* vanadium phosphide on a cadmium telluride (001) substrate: ML-r2SCAN with HSE06 band edges (remark: this method failed a lab check) electron barrier height 0.5 eV
* pentatantalum trisilicide on an AlGaAs2(001) substrate: ML-r2SCAN with HSE06 band edges (remark: this method failed a lab check) electron barrier height 0.9 eV